tetragonal TiV2Ni(100) slab (space group P4, no. 75) | an ML model of the study of adsorption in HSE06+D4 (starting from r2SCAN's structures) | energy of adsorption of nitrogen from D4-corrected HSE06: -3.30 eV
monoclinic SrPd2(SbO4)2 (space group P2_1/c, no. 14) | ML-r2SCAN (remark: without LO-TO splitting) | highest phonon wavenumber at q = 0 (without LO–TO splitting): 728 1/cm
monoclinic Ca2ZnP2 (space group P2_1/c, no. 14), Va(P) defect | ML-HSE06 (remark: further charges may be stable) | (0/-) level relative to the valence band maximum: 1.42 eV
Ba3Zn4Al4 (space group I-43m) | ML-r2SCAN | predicted band gap: 0.00 eV
tetragonal Mn3VCo5Ge5 (space group I4mm, no. 107) | ML-r2SCAN | enthalpy of formation: -0.18 eV atom⁻¹
rhombohedral Rb3In3NpS8 (space group R-3m, no. 166) | ML-HSE06 | predicted band gap: 2.38 eV
amorphous ZrO2 with a crystalline PtW overlayer | ML-r2SCAN (remark: a learned potential made the glass) | unrelaxed W_sep: 3.04 J m⁻²
a-Se73Sb22Hf5 | ML-r2SCAN with HSE06's shift (remark: a learned potential made the glass; this method failed a lab check) | predicted E_g (Tauc): 1.27 eV
tetragonal ZrNbTc (space group P4/nmm, no. 129) | ML-PBEsol | electron-phonon resistivity at 300 K: 17.0 μΩ-cm
P63/mmc Be(0001) on F-43m ZnSe(100) | ML-r2SCAN+rVV10 (remark: this method failed a lab check) | work of separation: 0.89 J m⁻²
amorphous ZrO2 with a Ca3Hf overlayer | ML-r2SCAN (remark: a learned potential made the glass) | unrelaxed W_sep: 3.60 J m⁻²
monoclinic Sm3Al2O5F5 (space group Cc, no. 9) | ML-r2SCAN and r2SCAN+rVV10 | static k value: 15.5
monoclinic C5H5CoN2In2 (space group P2_1/c, no. 14) | ML-HSE06 | predicted band gap: 3.08 eV
rhombohedral RaSnO3 (space group R-3, no. 148), Pm(Ra) defect | ML-HSE06 (remark: further charges may be stable; 4f levels left out) | (+/0) level relative to the valence band maximum: 3.84 eV
BiGaV2O8 (space group P-3m1), (0001) surface, from the bulk band edges | ML-r2SCAN+rVV10 | E_vac − E_VBM: 6.63 eV
orthorhombic V2MoO8(010) on tetragonal HgCdTe2(100) [zincblende (110)] | ML-r2SCAN+rVV10 with HSE06 band edges | valence band offset (V2MoO8 relative to HgCdTe2): -1.95 eV